Estimated by a model fitted to DFT

At the ML-r²SCAN+rVV10 level, Ni(001) deposited on ScPO₄(100) (remark: this method failed a lab check: a work of adhesion's change between two substrates) shows an ideal work of separation of 0.9 J m⁻².
According to ML-r²SCAN+rVV10, Sc₃InN(110) on Ru₅Si₃(010) has an ideal work of separation of 3.6 J m⁻².
At the ML-r²SCAN+rVV10 level, Pm-3m Cu3Au(111) on P-3m1 PtS2(0001) (remark: this method failed a lab check: work of separation) shows an ideal work of separation of 1.2 J m⁻².
According to ML-r²SCAN+rVV10, Ho(101̄0) on SrMg(100) has an ideal work of separation of 1.7 J m⁻².
At the ML-r²SCAN+rVV10 level, WSe₂(0001) on GaSb(111)B shows an ideal work of separation of 0.3 J m⁻².
According to ML-r²SCAN+rVV10, Gd₂BiO₂(103) on ZrSiSe(001) has an ideal work of separation of 0.6 J m⁻².
At the ML-r²SCAN+rVV10 level, Co₂FeAl(100) on HoTl(100) shows an ideal work of separation of 3.7 J m⁻².
According to ML-r²SCAN+rVV10, LiGa(111) on K₃As(0001) (remark: this method failed a lab check: work of separation) has an ideal work of separation of 0.6 J m⁻².
According to ML-r²SCAN+rVV10, Nb₃Sn(100) on MoGe₂(101) has an ideal work of separation of 3.7 J m⁻².
At the ML-r²SCAN+rVV10 level, In₂Ge₂O₇(010) on GaP(111)A shows an ideal work of separation of 1.5 J m⁻².
At the ML-r²SCAN+rVV10 level, C2/m TiO(201) on R-3m KYS2(10-14) (remark: this method failed a lab check: work of separation) shows an ideal work of separation of 1.2 J m⁻².
At the ML-r²SCAN+rVV10 level, Fe₄N(110) on BaPdS₂(110) (remark: this method failed a lab check: work of separation) shows an ideal work of separation of 1.6 J m⁻².
According to ML-r²SCAN+rVV10, Sc(0001) on NbN(110) (rock salt structure) (remark: this method has passed no lab check, and failed one on pairs that react) has an ideal work of separation of 4.2 J m⁻².
According to ML-r²SCAN+rVV10, CoGa(110) on K(110) has an ideal work of separation of 1.1 J m⁻².
At the ML-r²SCAN+rVV10 level, P63/mcm Y5Ge3(10-10) on P-62m Pd2Si(10-10) shows an ideal work of separation of 3.1 J m⁻².
According to ML-r²SCAN+rVV10, Hf₂S(0001) on CaMoO₄(101) (remark: this method failed a lab check: work of separation) has an ideal work of separation of 2.3 J m⁻².
According to ML-r²SCAN+rVV10, V(110) deposited on BeAl₂O₄(101) (remark: this method failed a lab check: a work of adhesion's change between two substrates) has an ideal work of separation of 2.2 J m⁻².
According to ML-r²SCAN+rVV10, NiSb₂(101) on NbP(101) has an ideal work of separation of 1.8 J m⁻².
According to ML-r²SCAN+rVV10, Ti₂GaN(0001) on TaB(111) has an ideal work of separation of 4.7 J m⁻².
At the ML-r²SCAN+rVV10 level, Si₃Ge(110) [diamond structure (100)] on rhombohedral LaAlO₃(011̄2) shows an ideal work of separation of 2.2 J m⁻².
According to ML-r²SCAN+rVV10, Cu₃Al(021) on LaAsTe(100) (remark: this method failed a lab check: work of separation) has an ideal work of separation of 1.5 J m⁻².
According to ML-r²SCAN+rVV10, Be(101̄0) on SiC(100) [F4̄3m] (remark: this method failed a lab check: work of separation) has an ideal work of separation of 4.4 J m⁻².
According to ML-r²SCAN+rVV10, CaPdF₆(011̄2) on hexagonal GaN(112̄0) has an ideal work of separation of 1.4 J m⁻².
At the ML-r²SCAN+rVV10 level, P4/mmm CoPt(001) on I-42m Cu2CdSiTe4(103) (remark: this method failed a lab check: work of separation) shows an ideal work of separation of 2.7 J m⁻².